Estimates for ideal, clean interfaces

tetragonal NbPd3(001)/perovskite KMgH3(110) by ML-estimated r²SCAN+rVV10 (remark: this method failed a lab check: work of separation) → work of separation 1.97 J/m²
trigonal SiTe2(0001)/A15 Nb3Au(111) by ML-estimated r²SCAN+rVV10 → work of separation 3.09 J/m²
L12 NbIr3(110)/orthorhombic ScGe(111) by ML-estimated r²SCAN+rVV10 → work of separation 4.14 J/m²
Cmcm ZrTe5(010) on P6422 TaSi2(10-11) by ML-estimated r²SCAN+rVV10 → work of separation 0.96 J/m²
R-3c Ni3C(10-14) on Im-3m W(110) by ML-estimated r²SCAN+rVV10 → work of separation 4.93 J/m²
P4132 Nb3Al2C(100) on I4/mcm W5Si3(100) by ML-estimated r²SCAN+rVV10 → work of separation 3.35 J/m²
Fm-3m MgSe(100) on R-3m NaRhO2(0001) by ML-estimated r²SCAN+rVV10 → work of separation 0.61 J/m²
α-Ti3SiC2(0001)/L12 HfIr3(111) by ML-estimated r²SCAN+rVV10 → work of separation 5.01 J/m²
MAX-phase Zr2InN(0001)/cubic NiAl(110) by ML-estimated r²SCAN+rVV10 → work of separation 4.07 J/m²
tetragonal Cu2CdSnS4(001)/perovskite CaSnO3(010) by ML-estimated r²SCAN+rVV10 → work of separation 0.85 J/m²
Fd-3m Si(110) on Imma Ca3GeO(121) by ML-estimated r²SCAN+rVV10 → work of separation 1.89 J/m²
cubic YH2(111)/tetragonal Ti2N(210) by ML-estimated r²SCAN+rVV10 → work of separation 1.83 J/m²
rock-salt LiI(110)/rhombohedral ZnGeO3(0001) by ML-estimated r²SCAN+rVV10 → work of separation 0.69 J/m²
cubic TaIr3(111)/cubic NaCl(100) by ML-estimated r²SCAN+rVV10 (remark: this method failed a lab check: work of separation) → work of separation 0.44 J/m²
hexagonal MnSb(10-10)/cubic CsAu(110) by ML-estimated r²SCAN+rVV10 (remark: this method failed a lab check: work of separation) → work of separation 0.75 J/m²
hexagonal Mg(10-10)/cubic Fe4N(100) by ML-estimated r²SCAN+rVV10 → work of separation 2.35 J/m²
cubic CuI(110)/tetragonal HgI2(001) by ML-estimated r²SCAN+rVV10 → work of separation 0.15 J/m²
cubic RhSi(100)/trigonal SiO2(01-11) by ML-estimated r²SCAN+rVV10 (remark: this method failed a lab check: work of separation) → work of separation 1.57 J/m²
tetragonal Co2B(211)/hexagonal ZrB2(11-20) by ML-estimated r²SCAN+rVV10 → work of separation 4.14 J/m²
P42/mnm V8N(110) on Pm-3m FeRh(100) by ML-estimated r²SCAN+rVV10 → work of separation 4.92 J/m²
P-62m Pt2Ge(11-21) on Pnna BiNbO4(100) by ML-estimated r²SCAN+rVV10 (remark: this method failed a lab check: work of separation) → work of separation 1.13 J/m²
orthorhombic CrB(111)/tetragonal CrO2(101) by ML-estimated r²SCAN+rVV10 → work of separation 3.01 J/m²
rhombohedral Bi(0001)/hexagonal ZnS(0001)A by ML-estimated r²SCAN+rVV10 (remark: this method failed a lab check: work of separation) → work of separation 0.32 J/m²
P4/mmm CuAu(101) on Pa-3 ZnSe2(100) by ML-estimated r²SCAN+rVV10 (remark: this method failed a lab check: work of separation) → work of separation 1.08 J/m²